- Ca₂SnO₄ (dicalcium stannate) in Cmce, vanadium-on-Sn substitution, in the growth regime where the defect forms most readily: ML-r2SCAN with HSE06 band edges (remark: further charges may be stable) midgap formation energy 0.19 eV
- Al₂VO₅ in Cmcm, Al self-interstitial (Alᵢ), in the growth regime where the defect forms most readily: ML-r2SCAN with HSE06 band edges (remark: further charges may be stable) midgap formation energy 1.51 eV
- Zr3TiO8 in P-1, Cl on O's site: an ML model of the study of a defect (r2SCAN, against HSE06's band edges) (remark: further charges may be stable) defect formation energy E_f (E_F at midgap, most favorable chemical potentials) 1.04 eV
- Ga3AlP4 in P-43m, Cr on Al's site, in the growth that favours it most: ML-r2SCAN with HSE06 band edges (remark: further charges may be stable) midgap formation energy 1.55 eV
- NaCa2Si3O8(OH) in P-1, Na vacancy, in the growth that favours it most: ML-r2SCAN with HSE06 band edges (remark: further charges may be stable) midgap formation energy 0.00 eV
- CaIn₂SnO₆ in R3, Cl-on-O substitution (Cl_O), in the growth regime where the defect forms most readily: ML-r2SCAN with HSE06 band edges (remark: further charges may be stable) midgap formation energy 0.64 eV
- ordered Sr₀.₈Ca₀.₂O in I4/m, F-on-O substitution (F_O), in the growth regime where the defect forms most readily: ML-r2SCAN with HSE06 band edges (remark: further charges may be stable) midgap formation energy -1.18 eV
- SrFe2S4 in I422, Li on Sr's site, in the growth that favours it most: ML-r2SCAN with HSE06 band edges (remark: further charges may be stable) midgap formation energy 0.93 eV
- HoScO3 in Ibca, Sc on Ho's site, in the growth that favours it most: ML-r2SCAN with HSE06 band edges (remark: further charges may be stable) midgap formation energy 0.00 eV
- SiC (carborundum) in F4̄3m, B-on-Si substitution (B_Si): an ML model of the study of a defect (r2SCAN, against HSE06's band edges, with one trapped carrier's self-interaction removed) (remark: further charges may be stable) defect formation energy E_f (E_F at midgap, most favorable chemical potentials) 1.89 eV
- HgIn4As4Se in R3m, Ge on As's site, in the growth that favours it most: ML-r2SCAN+rVV10 with HSE06 band edges (remark: further charges may be stable) midgap formation energy 1.04 eV
- Ag₂CuAsO₄ in P1, H in an interstitial position (Hᵢ): an ML model of the study of a defect (r2SCAN, against HSE06's band edges) (remark: further charges may be stable) defect formation energy E_f (E_F at midgap, most favorable chemical potentials) 0.74 eV
- InAs₃Se₆ in P2₁/m, In vacancy (V_In), in the growth regime where the defect forms most readily: ML-r2SCAN+rVV10 with HSE06 band edges (remark: further charges may be stable) midgap formation energy 0.41 eV
- LiHoTe₂ in I4₁/amd, Ce-on-Ho substitution (Ce_Ho), in the growth regime where the defect forms most readily: ML-r2SCAN+rVV10 with HSE06 band edges (remark: further charges may be stable) midgap formation energy 0.29 eV
- SrSc₂O₄ (strontium scandate) in Pnma, vanadium-on-Sr substitution, in the growth regime where the defect forms most readily: ML-r2SCAN with HSE06 band edges (remark: further charges may be stable) midgap formation energy 0.76 eV
- Tl₃SbS₃ in R3m, N-on-S substitution (N_S), in the growth regime where the defect forms most readily: ML-r2SCAN+rVV10 with HSE06 band edges (remark: further charges may be stable) midgap formation energy 2.99 eV
- Rb₃Tl₂US₆ in C2/m, S vacancy (V_S), in the growth regime where the defect forms most readily: ML-r2SCAN+rVV10 with HSE06 band edges (remark: further charges may be stable) midgap formation energy 0.78 eV
- As₈S₉ in P2/c, Sn-on-As substitution (Sn_As): an ML model of the study of a defect (r2SCAN+rVV10, against HSE06's band edges) (remark: further charges may be stable) defect formation energy E_f (E_F at midgap, most favorable chemical potentials) 1.08 eV
- AlTaO₄ (aluminum orthotantalate) in Pbcn, As-on-O substitution (As_O), in the growth regime where the defect forms most readily: ML-r2SCAN with HSE06 band edges (remark: further charges may be stable) midgap formation energy 3.18 eV
- Ag₂CdSiTe₄ in I4̄2m, Li-on-Cd substitution (Li_Cd), in the growth regime where the defect forms most readily: ML-r2SCAN+rVV10 with HSE06 band edges (remark: further charges may be stable) midgap formation energy 0.00 eV
- Cu₃TaS₄ (copper tantalum sulfide) in P4̄3m, S vacancy (V_S), in the growth regime where the defect forms most readily: ML-r2SCAN with HSE06 band edges (remark: further charges may be stable) midgap formation energy 3.14 eV
- ordered MgSn₀.₅Ge₀.₅P₂ in I4̄, N-on-Sn substitution (N_Sn), in the growth regime where the defect forms most readily: ML-r2SCAN with HSE06 band edges (remark: further charges may be stable) midgap formation energy 3.69 eV
- YPSe₂S₂ in P1̄, Y vacancy (V_Y), in the growth regime where the defect forms most readily: ML-r2SCAN+rVV10 with HSE06 band edges (remark: further charges may be stable) midgap formation energy 1.92 eV
- Bi6HfO8(PO4)2 in C2, Nb on Hf's site, in the growth that favours it most: ML-r2SCAN with HSE06 band edges (remark: further charges may be stable) midgap formation energy 0.37 eV
- SnO (tin(II) oxide) in P2₁2₁2₁, O self-interstitial (Oᵢ): an ML model of the study of a defect (r2SCAN, against HSE06's band edges) (remark: further charges may be stable) defect formation energy E_f (E_F at midgap, most favorable chemical potentials) 1.07 eV
- RaSc₂Si₃O₁₀ in P2₁/m, Ra-on-Sc antisite (Ra_Sc), in the growth regime where the defect forms most readily: ML-r2SCAN with HSE06 band edges (remark: further charges may be stable) midgap formation energy 1.71 eV
- ZnIn₂TeSe₃ in P1, F-on-Se substitution (F_Se), in the growth regime where the defect forms most readily: ML-r2SCAN+rVV10 with HSE06 band edges (remark: further charges may be stable) midgap formation energy 1.17 eV
- phe-beryllium phosphorus nitride, S-on-P substitution (S_P): an ML model of the study of a defect (r2SCAN+rVV10, against HSE06's band edges, with one trapped carrier's self-interaction removed) (remark: further charges may be stable) defect formation energy E_f (E_F at midgap, most favorable chemical potentials) 3.90 eV
- Li₄RhOsO₆ in C2, Ir-on-Rh substitution (Ir_Rh), in the growth regime where the defect forms most readily: ML-r2SCAN with HSE06 band edges (remark: further charges may be stable) midgap formation energy 0.36 eV
- Ba₂GeAs₂ in P2₁/c, O-on-As substitution (O_As), in the growth regime where the defect forms most readily: ML-r2SCAN+rVV10 with HSE06 band edges (remark: further charges may be stable) midgap formation energy 1.61 eV
- SrLaInO₄ in Pca2₁, Tl-on-In substitution (Tl_In), in the growth regime where the defect forms most readily: ML-r2SCAN with HSE06 band edges (remark: further charges may be stable) midgap formation energy 0.33 eV